Machine-learning estimates, not calculations

| formula | functional | remark | separation work [J m-2] |
|---|---|---|---|
| hexagonal Mo2GaC(0001) on top of hexagonal MoTe2(0001) | estimated r2SCAN+rVV10 | this method failed a lab check: work of separation | 1.96 |
| cubic Nb3Au(100) on top of hexagonal LiPd(10-11) | estimated r2SCAN+rVV10 | - | 3 |
| monoclinic Nb2O5(100) on top of cubic K2Se(111) | estimated r2SCAN+rVV10 | - | 0.39 |
| hexagonal Pm(0001) on top of TiSi2(001) (Fddd) | estimated r2SCAN+rVV10 | - | 2.87 |